Output of a DFT surrogate for known or invented materials (not calculations):

[ML-HSE06 with spin–orbit coupling] GaAs0.5625P0.4375/Al0.6875Ga0.3125P interface, strained to GaAs0.5625P0.4375 (001) (remark: this method failed a lab check): conduction-band edge of the second layer above that of the first layer = -0.5 eV